Q: What does ML-DFT (r2SCAN) give for LaSc3O6 (space group P6_3/m)?
A: The effective mass of electrons is 1.41 m_e.

Task: estimate the ML-r2SCAN+U result for SrBi4Fe4TiO15 (110) (space group Cm).
Answer: ionisation energy 5.33 eV

Task: estimate the ML-hybrid DFT (HSE06) result for Cs3Ni4CuF12 (space group Immm).
Answer: formation energy -2.39 eV per atom

Task: estimate the ML-hybrid DFT (HSE06) result for K2GaScSn4 (space group P2_1).
Answer: estimated E_gap 0.78 eV

Task: estimate the ML-r2SCAN with HSE06's shift result for Ga13Sb17Se7Te63 glass (remark: a learned potential made the glass; this method failed a lab check).
Answer: estimated Tauc-plot optical bandgap 0.69 eV

Q: What does ML-r2SCAN+rVV10 give for a SiC(110) [F-43m]/orthorhombic BaMgF4(010) stack (remark: this method failed a lab check)?
A: The work of separation is 0.94 J/m2.

Task: estimate the ML-r2SCAN+rVV10 result for Pm-3m TiTc(110) on Fm-3m ThGe(100) (remark: this method failed a lab check).
Answer: work of separation 3.26 J/m2

Q: What does ML-r2SCAN with HSE06 band edges give for O vacancy in Ba3Zr7ScAgSbO19 (space group P-1) (in the growth that favours it most) (remark: further charges may be stable)?
A: The defect formation enthalpy with the Fermi energy at midgap is 2.80 eV.

Q: What does ML-r2SCAN+rVV10 give for amorphous C48Si16H16N20 at 2.018 g/cm³ (remark: a learned potential made the glass)?
A: The energy of formation ΔEf is -0.07 eV per atom.

Task: estimate the ML-DFT (r2SCAN) result for Li on ZnS(001).
Answer: interfacial energy per unit area (γ_int) -4.29 J/m2

Q: What does ML-DFT (r2SCAN) give for Ti4VNi3 (space group P4/mmm)?
A: The ωp is 3.17 eV.

Q: What does ML-r2SCAN+rVV10 with HSE06 band edges give for Na(110)/BeAl2O4(101)?
A: The electron Schottky barrier is 3.49 eV.

Q: What does ML-r2SCAN+rVV10 with HSE06 band edges give for the hexagonal Os(0001)/trigonal GeO2(10-11) contact (remark: this method failed a lab check)?
A: The electron Schottky barrier is 1.30 eV.

Q: What does ML-r2SCAN+rVV10 give for the (0001) surface of Tl2Li7Sb6 (space group P63/mmc)?
A: The E_vac − EF is 3.61 eV.

Q: What does ML-r2SCAN and r2SCAN+rVV10 give for C10H24CdCl2O4S2 (space group P-1)?
A: The static dielectric constant κ is 4.08.

Q: What does ML-DFT (r2SCAN) give for La4SeS2NCl3 (space group Fdd2) (remark: without LO-TO splitting)?
A: The top zone-centre optical mode is 473 cm^-1.

Task: estimate the ML-r2SCAN on a learned potential's paths result for Ca vacancy hopping in Ca2MnSi2 (space group C2/m) (path: the easiest).
Answer: migration barrier 0.89 eV

Task: estimate the ML-hybrid DFT (HSE06) result for Li3Ag13Bi2Se11 (11-20) (space group P-6) (from the bulk band edges).
Answer: ionisation energy 5.49 eV

Task: estimate the ML-r2SCAN+rVV10 result for Tl(0001)/SrSnO3(001) (remark: this method failed a lab check).
Answer: work of separation 0.81 J/m2

Task: estimate the ML-hybrid DFT (HSE06) result for Pb on Bi's site in BaMgBiF (space group P4/nmm) (remark: further charges may be stable).
Answer: (+1/0) donor level above the valence band 0.01 eV

Q: What does ML-hybrid DFT (HSE06) give for Mn6Ag4As9 (space group P3_121)?
A: The estimated E_gap is 0.00 eV.

Q: What does ML-r2SCAN+rVV10 give for amorphous Si84Mg16 oxynitride with 12% N (remark: a learned potential made the glass)?
A: The Young's modulus is 90 GPa.

Task: estimate the ML-HSE06 + SOC result for an AlSb0.125As0.875/AlSb0.625As0.375 heterostructure (substrate: In0.0625Al0.9375P(001)) (remark: this method failed a lab check).
Answer: valence band step from AlAs0.375Sb0.625 to AlAs0.875Sb0.125 -0.70 eV

Q: What does ML-hybrid DFT (HSE06) give for As12Ge10Sb38Se40 glass (remark: a learned potential made the glass)?
A: The estimated bandgap without tail states is 1.56 eV.

Task: estimate the ML-DFT (r2SCAN) result for NbNi2C2 (01-18) (space group R-3m).
Answer: surface formation energy 1.57 J/m2

Task: estimate the ML-r2SCAN+rVV10 with HSE06 band edges result for the cubic Sc3InN(100)/orthorhombic Ba2ZnSb2(010) contact (remark: this method failed a lab check).
Answer: electron Schottky barrier 0.08 eV

Task: estimate the ML-PBEsol + SOC result for SiIr4Pd (space group Pnma).
Answer: room-temperature resistivity 55 μΩ cm

Task: estimate the ML-r2SCAN+rVV10 result for AlBSiOxNy glass (Al:B:Si = 39:38:23, O:N = 47:53) (remark: a learned potential made the glass).
Answer: energy of formation ΔEf -1.89 eV per atom

Q: What does ML-DFT (r2SCAN) give for Si0.76Sc0.24O1.88 glass (remark: a learned potential made the glass)?
A: The estimated bandgap with tail states is 4.39 eV.

Q: What does ML-r2SCAN, without spin-orbit coupling, over all directions give for BaLu4Si3O13 (space group P63)?
A: The effective mass of electrons is 0.50 m_e.

Q: What does ML-r2SCAN+rVV10 give for Ga0.74Al0.14Mg0.12O1.44 glass (remark: a learned potential made the glass)?
A: The Young's modulus is 120 GPa.

Task: estimate the ML-r2SCAN with HSE06 band edges result for a P_{Si} center in Ti3SiO8 (space group C222) (under the most favorable growth conditions for the defect) (remark: further charges may be stable).
Answer: defect formation enthalpy with the Fermi energy at midgap -1.04 eV